Estimates, from a fitted model

For each compound: ML-estimated room-temperature thermal conductivity [W/(m K)]; ML-estimated bulk modulus B [gigapascals]; ML-estimated formation enthalpy [eV/atom]; ML-estimated highest zone-center phonon frequency [THz]; ML-estimated Debye temperature θ_D [kelvin]
AgTeS2, 0.63 27.3 -0.05 10.9 163
Na0.4K0.6LuW2O8, 2.7 107 -2.7 27.9 303
Tl3SbSe3 (space group No. 160), 0.32 19.2 -0.35 6.13 107
LiY0.12Lu0.88F4, 4.0 86 -4.0 15.2 364
FeO0.956S0.044, 4.9 152 -1.4 14.6 443
NaBiSeO, 0.9 49.1 -1.1 13.6 213
Mn2Cr0.1Ti0.9Se6, 2.2 41.5 -0.78 8.36 229
GaGeTe3, 1.0 35.1 -0.27 8.98 181
SiAg3Rh, 21 131 -0.14 10.3 258
YAgTeSe, 0.9 48.6 -1.2 5.74 200
As2Se5 (arsenic pentaselenide), 1.3 13.6 -0.08 8.99 159
Ba0.9Sr0.1Lu2Se4, 1.3 58 -2.2 6.18 217
Ca11Co14O32, 5.3 134 -2.1 20.4 462
KH3O2, 2.1 21.4 -1.3 105 348
Fe0.06Cr0.94OCl (space group No. 59), 9 30.5 -1.9 19.3 329
Sc1.8Yb0.2Si2O7 (space group C2/m), 6.5 174 -3.5 33.7 666